ML estimates for real and hypothetical materials

orthorhombic CaMg₄₀Zn₇N₃₂ (Imm2, orthorhombic) by ML-DFT-r2SCAN => electron effective mass 0.24 electron masses
monoclinic K₄Li₄Pu₃U₂S₁₄ (C2, monoclinic) by ML-DFT-r2SCAN => predicted band gap 0.3 eV
Cs2NaRhH6 (P-3m1), (0001) surface by ML-DFT-r2SCAN => ionization energy 3.5 eV
C20H20F6O4PTe12 (P-1), neutral H vacancy, H-rich by ML-r²SCAN+rVV10 => formation energy 1.6 eV
trigonal K₂ZnMo₂O₈(10-13) surface (P-3m1, trigonal) by ML-DFT-r2SCAN => ionization energy 7.0 eV
monoclinic Tl₂HfSe₃ (P2₁/m, monoclinic), Y substituting for Hf by ML-r²SCAN+rVV10 with HSE06 band edges (remark: further charges may be stable) => transition level above valence band (+1/0) 0.0 eV
orthorhombic ZnFe₉Si₈Ni₁₈ (Cmc2₁, orthorhombic) by ML-DFT-r2SCAN => plasma frequency 2.9 eV
cubic BaS(100)/cubic Dy₂O₃(110) by ML-r²SCAN+rVV10 with HSE06 band edges (remark: 4f levels left out) => valence offset (film less substrate) 1.3 eV
tetragonal SrIrPd₂B (P4/mmm, tetragonal) by ML-DFT-r2SCAN => plasma frequency 2.6 eV
monoclinic KNiAl₂(AsO₄)₃·2H₂O (C2/c, monoclinic) by ML-r²SCAN+U and HSE06 => static dielectric constant 7
V2Si (Pnma), (001) surface by ML-DFT-r2SCAN => work function 4.4 eV
InAs/HgMgSe (43.75% Hg), pseudomorphic on GaAs(001) by ML-HSE06 + SOC (remark: this method failed a lab check) => electron barrier from the first layer into the second 0.1 eV
amorphous Al56Si38La6 oxide by ML-DFT-HSE06 (remark: a learned potential made the glass) => predicted gap with tail states 5.6 eV
Mg₃Ti on a ZrO₂ substrate by ML-DFT-r2SCAN (remark: a learned potential made the glass; this method failed a lab check) => effective work function 3.6 eV
Ag(001) on CeO2(110) (fluorite structure) by ML-r²SCAN+rVV10 (remark: this method failed a lab check) => work of separation 0.9 J/m²
orthorhombic Ca₂CuIn₃ (Pmm2, orthorhombic) by ML-DFT-r2SCAN => shear modulus 29 GPa